## Sc₆Mg₅Ag intermetallic (Cmmm)
ML-r²SCAN results
resistivity at 300 K: 39.2 μΩ cm

## Mo₂VTe₄ (molybdenum vanadium telluride) (C2/m)
ML-GGA-PBEsol results
resistivity at 300 K: 160 μΩ cm